amorphous hafnium tungsten silicon oxynitride (Hf0.42W0.3Si0.28O1.453N0.565) by ML-DFT (r2SCAN) (remark: a learned potential made the glass) => static dielectric constant 13.9
tin nitride (Fd-3m) by ML-DFT (r2SCAN) => hole mass 1.87 m_e